Machine-learning estimates, not calculations

Compound & Functional & Remark & Result \\
\hline
Pt(001) on B-ended ZrB2(0001) (aluminium diboride structure) & ML-r2SCAN+rVV10 & this method has passed no lab check, and failed one on pairs that react & reversible work per unit area to separate the interface into two free surfaces 5.03 J/m^2 \\
R-3 CaSnO3(01-12) on Fm-3m K2Se(111) & ML-r2SCAN+rVV10 & - & work per unit area to separate the interface into two free surfaces 0.48 J/m^2 \\
Cmcm CrB(111) on P63/mmc Mo2GaC(0001) & ML-r2SCAN+rVV10 & - & work per unit area to separate the interface into two free surfaces 5.73 J/m^2 \\
Cu2SnTe3 (010) (Imm2) on top of titanium nickel tin (110) (F-43m) & ML-r2SCAN+rVV10 & this method failed a lab check: work of separation & work per unit area to separate the interface into two free surfaces 2.32 J/m^2 \\
nickel diantimonide (101) (Pnnm) on top of niobium phosphide (101) (I41md) & ML-r2SCAN+rVV10 & - & work per unit area to separate the interface into two free surfaces 1.79 J/m^2 \\
erbium oxyselenide (0001) (P-3m1) on top of CdZnTe2 (001) (P-4m2) [zincblende (100)] & ML-r2SCAN+rVV10 & - & work per unit area to separate the interface into two free surfaces 0.42 J/m^2 \\
nickel monoaluminide (110) (Pm-3m) on top of lead (111) (Fm-3m) & ML-r2SCAN+rVV10 & - & work per unit area to separate the interface into two free surfaces 1.67 J/m^2 \\
aluminum (111) (Fm-3m) on top of iron platinum (001) (P4/mmm) & ML-r2SCAN+rVV10 & - & work per unit area to separate the interface into two free surfaces 4.56 J/m^2 \\
Im-3m Ta(100) on I4/mcm Ta2B(101) & ML-r2SCAN+rVV10 & - & work per unit area to separate the interface into two free surfaces 5.18 J/m^2 \\
ErMg (110) (Pm-3m) on top of titanium (10-11) (P63/mmc) & ML-r2SCAN+rVV10 & - & work per unit area to separate the interface into two free surfaces 2.9 J/m^2 \\
P-6m2 WC(10-10) on Pnma Li3PO4(101) & ML-r2SCAN+rVV10 & this method failed a lab check: work of separation & work per unit area to separate the interface into two free surfaces 0.72 J/m^2 \\
SrNbO3 (101) (Pnma) on top of manganese aluminum (001) (P4/mmm) & ML-r2SCAN+rVV10 & - & work per unit area to separate the interface into two free surfaces 3.07 J/m^2 \\